Properties predicted by machine learning for possibly hypothetical materials (not first-principles results):

ML-r²SCAN+U+rVV10 shifted to the HSE06 gap predicts that BCoO2F2 (space group Pmm2) has a η<sub>max</sub> of an ideal 0.5 μm thick solar cell (direct transitions only) of 4.3 %. ML-DFT-r2SCAN predicts that Ca<sub>2</sub>ZnC (space group Cmcm) has a ρ<sub>calc</sub> of 2.93 g/cm3. ML-DFT-r2SCAN predicts that Mg4CoCu2 (space group R-3m) has an Im ε<sub>inter</sub> at ħω = 1 eV of 40.8. ML-r²SCAN with HSE06 band edges predicts that Al on Ge's site in Ge5Si11 (space group Cm) (in the growth that favours it most) (remark: further charges may be stable) has a defect formation energy at the valence band maximum (q = 0) of 0.85 eV. ML-r²SCAN shifted to the HSE06 gap + SOC gives LiBaNpTe3 (space group Cmcm) a real part of the complex refractive index at 589 nm of 2.97. ML-DFT-r2SCAN predicts that IrZn<sub>6</sub> (space group Cmmm) has a spectral reflectance R(λ) at 450 nm of 46.6 %. ML-DFT-r2SCAN gives HfW<sub>4</sub>S<sub>8</sub> (space group R3m) an elastic modulus (E) of 141 GPa. ML-r²SCAN+U+rVV10 shifted to the HSE06 gap gives Na<sub>16</sub>Mg<sub>7</sub>CdCu<sub>8</sub>Br<sub>48</sub> (space group P1) an α at 589 nm (direct transitions only) of 6.0 per μm.